Approximate values: calculated results with some random noise added.

Density functional theory with approximate HSE06 hybrid DFT puts the metastable transition level above valence band (0/-1) for the Si-Si pair (Si_Y–Si_Y) in bixbyite O3Y2 (remark: the host may rearrange around Si_Y–Si_Y(0)) at about 4.70 eV.
Applied to Cu Σ5(310) GB + C_i (site 1) + C_i (site 2), approximate r²SCAN (VASP, on a learned potential's structure, cutoff ev: 450, mesh ang: 32) gives the segregation energy per defect as about -0.4 eV.
The approximate HSE06 hybrid DFT binding energy (positive if they attract) (between neutral defects) for the Li-S pair (Li_i–S_O) in α-quartz O2Si (P3_221, trigonal) (remark: the host may rearrange around S_O–Li_i(0)) is 0.4 eV.
For reference, the approximate r2SCAN meta-GGA valence band offset (InAs less GaSb) for the InAs/GaSb(001) heterojunction is about -0.43 eV.
For the dizirconium silicide–3C-SiC(110) interface (remark: this method failed its lab check), approximate r²SCAN with HSE06 band edges gives the hole barrier as 1.6 eV.
With exchange and correlation described by approximate HSE06 hybrid DFT, the transition level above valence band (+3/+1) for the Ge-F pair (Ge_Ga–F_N) in wurtzite GaN is about 1.92 eV.
